Surrogate-model predictions

Compound & Functional & Remark & Interface separation energy [J m-2] \\
\hline
Fm-3m Ir(100) on P63/mcm Nb5N6(10-10) & ML-predicted r²SCAN+rVV10 & - & 5 \\
film of tetragonal TaP (101) on chalcopyrite AgInTe2 (110) & ML-predicted r²SCAN+rVV10 & this method failed a lab check: work of separation & 1.7 \\
film of orthorhombic TiGe2 (111) on cubic CoO (100) & ML-predicted r²SCAN+rVV10 & this method failed a lab check: work of separation & 1.1 \\
film of orthorhombic CrB (010) on hexagonal Pt2Si3 (0001) & ML-predicted r²SCAN+rVV10 & - & 4.1 \\